Approximate values from a learned model for possibly hypothetical materials (not calculations):

At the ML-r2SCAN+rVV10 level, GdBi3O6 (Pnna, #52) shows an electron band mass of 0.70 m_0.

According to ML-r2SCAN+U, Mg3CoO4 (I4/mmm) has an electron band mass of 14.0 m_0.

According to ML-r2SCAN+U+rVV10, Ba2CuCl6 (P21/c, #14) has an electron band mass of 20.8 m_0.

According to ML-DFT-r2SCAN, Sr2Fe2OTe2F2 (I4/mmm, #139) has an electron band mass of 11.4 m_0.

According to ML-DFT-r2SCAN, NaBa3Ti5Ta3O21 (Cmc21, #36) has an electron band mass of 1.15 m_0.

At the ML-HSE06+SOC level, Sc2Te2O (R-3m, #166) shows an electron band mass of 0.58 m_0.

At the ML-DFT-r2SCAN level, Na2CaPd2O6 (P1, #1) shows an electron band mass of 2.22 m_0.

According to ML-r2SCAN+rVV10, C16H12N2O4SnSe (P-1) has an electron band mass of 5.9 m_0.